A machine-learned model estimated all of the following values to approximate the stated functional; they are not calculations or measurements. Some random noise has been added.

The binding energy of the added interstitial for an interstitial Li atom trapped by a vacancy with three Be on neighbouring lattice sites in diamond-cubic Ge (remark: all defects neutral), according to estimated HSE, is 1.40 eV.
In estimated HSE, the binding energy Eb (energy released on pairing) for neutral pair from neutral constituents associated with a vacancy of Si next to Sr on Si's site in diamond cubic Si (Fd-3m) is 3.0 eV.
Our estimated HSE estimate of the interstitial trapping energy for the defect in diamond cubic Si (Fd-3m) made by adding interstitial F to a vacancy whose nearest neighbours include three Ga (remark: all defects neutral) is 3.02 eV.
We report the estimated HSE pair binding energy for neutral defects (> 0 is attractive) for interstitial Ag next to interstitial Mn in zinc-blende SiGe (F-43m, an ordered alloy) as about 0.5 eV.
Q: What is the estimated HSE full dissociation energy (cost of separating the cluster into a vacancy and individual dopants, all neutral) for the vacancy-centred AlN2V cluster in Si? A: 5.93 eV.
The predicted binding energy Eb (positive = bound) for neutral pair from neutral constituents for Pt on Ge's site next to interstitial Na in diamond-cubic Ge (Fd-3m), using estimated HSE, is 1.7 eV.
Going by estimated HSE, the incremental binding energy (separate cluster and interstitial minus the combined complex, all neutral) for an extra B atom between lattice sites held at a vacant site bordered by three Ga in substitutional positions in germanium (Ge) should be about 4.57 eV.
This section concerns the vacancy-centred Mg2V cluster in Si with an interstitial Mn atom attached (remark: all defects neutral), whose stepwise interstitial binding energy in estimated HSE is 2.4 eV.
Turning to an oxygen–iron defect pair (O(Si)–Fe(Si)) in diamond cubic Si, the estimated HSE E_bind for neutral pair from neutral constituents (energy released on pairing) amounts to 1.7 eV.
Turning to a boron–iron defect pair (B_i–Fe_Ge) in diamond-cubic Ge, the estimated HSE binding energy (positive if they attract) (between neutral defects) amounts to 2.3 eV.
Density functional theory with estimated HSE puts the binding energy (positive if they attract) (between neutral defects) for a F_i-Re_Si pair in zinc blende SiGe (F-43m, ordered mixed crystal) at 1.5 eV.
Note that the estimated HSE binding energy (positive if they attract) (between neutral defects) for a nearest-neighbor Sr_Ge–Nb_Ge pair in diamond-cubic germanium (Fd-3m) is about 2.6 eV.
When a vacancy whose nearest neighbours include three B in α-germanium with a single Ni interstitial attached (remark: all defects neutral) is treated with estimated HSE, the binding energy of the added interstitial is about 2.61 eV.
[estimated HSE] The binding energy (positive if they attract) (between neutral defects) for a W_i-Te_Si pair in silicon-I is 0.1 eV.
The table lists the estimated HSE Eb for neutral defects (isolated defects minus complex) for the yttrium-tantalum pair (Y_Si–Ta_i) in diamond cubic Si as 2.5 eV.
Using estimated HSE, we find that the binding energy (positive means attraction) for neutral pair from neutral constituents for a Cu_Ge-F_i pair in zinc-blende SiGe (an ordered alloy) is about 1.6 eV.
For a system consisting of the BiGa3V complex in diamond-cubic Ge (Fd-3m), the estimated HSE total complex binding energy (summed formation energies of the neutral constituents minus that of the neutral cluster) is 3.5 eV.
